Learned estimates of DFT results for known or invented materials (not calculations)

Re3P in P-6m2; ML-PBEsol + spin-orbit coupling; bulk resistivity at room temperature: 24.4 uOhm cm
Er3Zn6Co5Si5 in P-1; ML-DFT (r2SCAN); bulk resistivity at room temperature: 57 uOhm cm
Rh2FeGe in I4/mmm; ML-DFT-PBEsol; bulk resistivity at room temperature: 10.0 uOhm cm
Er3Au4Sn2Ge2 in Immm; ML-DFT (r2SCAN); bulk resistivity at room temperature: 39.7 uOhm cm
VPdCuP2 in P21/m; ML-DFT (r2SCAN); bulk resistivity at room temperature: 55 uOhm cm
MgCu4B2Sb2Rh5 in P63/mmc; ML-DFT-PBEsol; bulk resistivity at room temperature: 26.7 uOhm cm
Sr2CaSi3Ni2Rh2 in P1; ML-DFT (r2SCAN); bulk resistivity at room temperature: 35.5 uOhm cm
BaRu2Al in R-3m; ML-DFT (r2SCAN); bulk resistivity at room temperature: 43.6 uOhm cm